Rough figures, taken from calculations and perturbed at random.

Going by approximate PBE0, the (+1/0) CTL above the VBM for a Ga substitutional on Zr adjacent to a Hf substitutional on Zr (Ga_Zr–Hf_Zr) in monoclinic zirconium dioxide (P21/c, no. 14) (remark: the host may rearrange around Ga_Zr–Hf_Zr(+1)) should be about 0.83 eV.
In the case of the LaOBr/SiH vdW heterojunction, the barrier height for electrons going from the bottom layer to the top layer from approximate r2SCAN+rVV10 with HSE06 band edges is 0.10 eV.
Result for the Ge/Si0.25Ge0.75(001) heterojunction with an interfacial Ge or Si atom replaced by Zn (1.59×10¹⁴ per cm²) (remark: the alloy is an ordered stand-in), approximate HSE06 level, energy change on moving the impurity from bulk germanium to the interface: about 0.03 eV.
Next is Sn(100) [I41/amd]/LaBO3(011) [Pnma] (remark: this method failed a lab check: work of separation), where approximate r2SCAN+rVV10 puts the ideal work of separation at 0.1 J/m^2.
Applied to P-3m1 BaMg2Sb2(10-11) on Pmn21 Te2SO7(010), approximate r2SCAN+rVV10 with HSE06 band edges gives the barrier height for electrons going from the substrate to the film as about 1.0 eV.
